| compound | method | remark | result |
|---|---|---|---|
| In0.3125Al0.6875N/In0.0625Al0.5Ga0.4375N on GaN(10−10) | ML-HSE06 + spin-orbit coupling | this method failed a lab check | barrier height for holes going from In$_{0.3125}$Al$_{0.6875}$N to In$_{0.0625}$Al$_{0.5}$Ga$_{0.4375}$N 0.1 eV |
| AlN/Mg$_{0.375}$Cd$_{0.25}$Zn$_{0.375}$O heterostructure, strained to GaN (0001) | ML-HSE06 + spin-orbit coupling | this method failed a lab check | barrier height for holes going from AlN to Mg$_{0.375}$Cd$_{0.25}$Zn$_{0.375}$O -0.3 eV |
| In$_{0.5}$Al$_{0.125}$Ga$_{0.375}$As/Ga$_{0.875}$In$_{0.125}$As heterostructure, strained to In$_{0.75}$Al$_{0.25}$As (001) | ML-HSE06 + spin-orbit coupling | this method failed a lab check | barrier height for holes going from In$_{0.5}$Al$_{0.125}$Ga$_{0.375}$As to In$_{0.125}$Ga$_{0.875}$As -0.2 eV |
| Al$_{0.875}$In$_{0.125}$P/Ga$_{0.6875}$Al$_{0.3125}$P heterostructure, strained to AlAs$_{0.8125}$P$_{0.1875}$ (001) | ML-HSE06 + spin-orbit coupling | this method failed a lab check | barrier height for holes going from In$_{0.125}$Al$_{0.875}$P to Al$_{0.3125}$Ga$_{0.6875}$P -0.4 eV |
| Cd0.875Mg0.125S0.8125Se0.1875/Hg0.3125Mg0.6875Se on GaSb(110) | ML-HSE06 + spin-orbit coupling | this method failed a lab check | barrier height for holes going from Cd$_{0.875}$Mg$_{0.125}$S$_{0.8125}$Se$_{0.1875}$ to Hg$_{0.3125}$Mg$_{0.6875}$Se -0.2 eV |
| ZnTe$_{0.625}$S$_{0.375}$/Ge heterostructure, strained to InP (001) | ML-HSE06 + spin-orbit coupling | this method failed a lab check | barrier height for holes going from ZnS$_{0.375}$Te$_{0.625}$ to Ge -1.0 eV |
| In$_{0.1875}$Al$_{0.8125}$As$_{0.75}$P$_{0.25}$/InP heterostructure, strained to GaAs$_{0.8125}$Sb$_{0.1875}$ (001) | ML-HSE06 + spin-orbit coupling | this method failed a lab check | barrier height for holes going from In$_{0.1875}$Al$_{0.8125}$As$_{0.75}$P$_{0.25}$ to InP -0.1 eV |
| In$_{0.25}$Al$_{0.75}$As$_{0.4375}$Sb$_{0.5625}$/AlSb$_{0.5}$As$_{0.5}$ heterostructure, strained to InAs (001) | ML-HSE06 + spin-orbit coupling | this method failed a lab check | barrier height for holes going from In$_{0.25}$Al$_{0.75}$As$_{0.4375}$Sb$_{0.5625}$ to AlAs$_{0.5}$Sb$_{0.5}$ 0.1 eV |
| InP$_{0.5625}$As$_{0.4375}$/GaP$_{0.1875}$As$_{0.8125}$ heterostructure, strained to AlAs (001) | ML-HSE06 + spin-orbit coupling | this method failed a lab check | barrier height for holes going from InAs$_{0.4375}$P$_{0.5625}$ to GaAs$_{0.8125}$P$_{0.1875}$ 0.1 eV |
| Al0.0625Ga0.9375As0.0625Sb0.9375/GaSb on AlAs0.1875Sb0.8125(001) | ML-HSE06 + spin-orbit coupling | this method failed a lab check | barrier height for holes going from Al$_{0.0625}$Ga$_{0.9375}$As$_{0.0625}$Sb$_{0.9375}$ to GaSb -0.1 eV |
| GaAs/Al0.125Ga0.875As0.8125Sb0.1875 on GaAs0.25Sb0.75(001) | ML-HSE06 + spin-orbit coupling | this method failed a lab check | barrier height for holes going from GaAs to Al$_{0.125}$Ga$_{0.875}$As$_{0.8125}$Sb$_{0.1875}$ 0.0 eV |
| Ge$_{0.625}$Si$_{0.375}$/Sn$_{0.0625}$Ge$_{0.9375}$ heterostructure, strained to Si$_{0.63}$Ge$_{0.37}$ (110) | ML-HSE06 + spin-orbit coupling | this method failed a lab check | barrier height for holes going from Si$_{0.375}$Ge$_{0.625}$ to Ge$_{0.9375}$Sn$_{0.0625}$ -0.5 eV |
| In$_{0.0625}$Ga$_{0.9375}$As$_{0.6875}$P$_{0.3125}$/Hg$_{0.6875}$Mg$_{0.3125}$S$_{0.9375}$Se$_{0.0625}$ heterostructure, strained to AlP (001) | ML-HSE06 + spin-orbit coupling | this method failed a lab check | barrier height for holes going from In$_{0.0625}$Ga$_{0.9375}$As$_{0.6875}$P$_{0.3125}$ to Hg$_{0.6875}$Mg$_{0.3125}$S$_{0.9375}$Se$_{0.0625}$ 0.8 eV |
| In$_{0.125}$Ga$_{0.875}$As$_{0.8125}$P$_{0.1875}$/Cd$_{0.3125}$Hg$_{0.6875}$S heterostructure, strained to ZnSe (001) | ML-HSE06 + spin-orbit coupling | this method failed a lab check | barrier height for holes going from In$_{0.125}$Ga$_{0.875}$As$_{0.8125}$P$_{0.1875}$ to Hg$_{0.6875}$Cd$_{0.3125}$S 0.6 eV |
| Ga$_{0.3125}$Al$_{0.6875}$As/Ge heterostructure, strained to In$_{0.4375}$Ga$_{0.5625}$As (001) | ML-HSE06 + spin-orbit coupling | this method failed a lab check | barrier height for holes going from Al$_{0.6875}$Ga$_{0.3125}$As to Ge -0.9 eV |
| Ga$_{0.1875}$Al$_{0.8125}$As/In$_{0.375}$Al$_{0.5625}$Ga$_{0.0625}$As heterostructure, strained to GaAs (001) | ML-HSE06 + spin-orbit coupling | this method failed a lab check | barrier height for holes going from Al$_{0.8125}$Ga$_{0.1875}$As to In$_{0.375}$Al$_{0.5625}$Ga$_{0.0625}$As -0.3 eV |